Task: estimate the ML-r2SCAN+rVV10 result for zirconium lanthanum aluminum oxide glass (Zr0.35La0.33Al0.32O1.675) (remark: a learned potential made the glass).
Answer: ΔE_form -3.58 eV per atom

Q: What does ML-r2SCAN+rVV10 give for (Hf0.51Zr0.32Si0.17)O2 glass (remark: a learned potential made the glass)?
A: The ΔE_form is -3.57 eV per atom.

Q: What does ML-r2SCAN+rVV10 give for amorphous W81Sc19 oxide (remark: a learned potential made the glass)?
A: The ΔE_form is -2.47 eV per atom.

Q: What does ML-r2SCAN+rVV10 give for amorphous Ge27S11Se62 (remark: a learned potential made the glass)?
A: The ΔE_form is -0.17 eV per atom.

Q: What does ML-r2SCAN+rVV10 give for (Ti0.51Zr0.42Hf0.07)O2 glass (remark: a learned potential made the glass)?
A: The ΔE_form is -3.50 eV per atom.

Q: What does ML-r2SCAN+rVV10 give for amorphous Ge46S37Se17 (remark: a learned potential made the glass)?
A: The ΔE_form is -0.17 eV per atom.

Q: What does ML-r2SCAN+rVV10 give for Li-Si-Se glass (32 at.% Si and 31 at.% Se, balance Li) (remark: a learned potential made the glass)?
A: The ΔE_form is -0.69 eV per atom.

Q: What does ML-r2SCAN+rVV10 give for amorphous B24P9Se24Te43 (remark: a learned potential made the glass)?
A: The ΔE_form is -0.04 eV per atom.

Task: estimate the ML-r2SCAN+rVV10 result for silicon potassium sodium phosphorus oxide glass (Si0.52K0.3Na0.1P0.08O1.44) (remark: a learned potential made the glass).
Answer: ΔE_form -2.74 eV per atom

Q: What does ML-r2SCAN+rVV10 give for hafnium tantalum lanthanum oxide glass (Hf0.65Ta0.25La0.1O2.075) (remark: a learned potential made the glass)?
A: The ΔE_form is -3.57 eV per atom.

Q: What does ML-r2SCAN+rVV10 give for amorphous P59Ta26Hf15 oxide (remark: a learned potential made the glass)?
A: The ΔE_form is -2.72 eV per atom.

Q: What does ML-r2SCAN+rVV10 give for silicon aluminum zinc oxide glass (Si0.53Al0.26Zn0.21O1.66) (remark: a learned potential made the glass)?
A: The ΔE_form is -2.79 eV per atom.

Q: What does ML-r2SCAN meta-GGA give for non-crystalline Fe-B-Ta (12 at.% B and 8 at.% Ta, balance Fe) (remark: a learned potential made the glass)?
A: The ΔE_form is 0.08 eV per atom.

Q: What does ML-r2SCAN+rVV10 give for Te-Sb-Ge glass (17 at.% Sb and 2 at.% Ge, balance Te) (remark: a learned potential made the glass)?
A: The ΔE_form is 0.07 eV per atom.

Q: What does ML-r2SCAN+rVV10 give for Zr20.1Ca15.2B9.4O27.7N27.7 glass (remark: a learned potential made the glass)?
A: The ΔE_form is -2.35 eV per atom.

Q: What does ML-r2SCAN+rVV10 give for amorphous C40Si43H17 at 2.513 g/cm³ (remark: a learned potential made the glass)?
A: The ΔE_form is 0.10 eV per atom.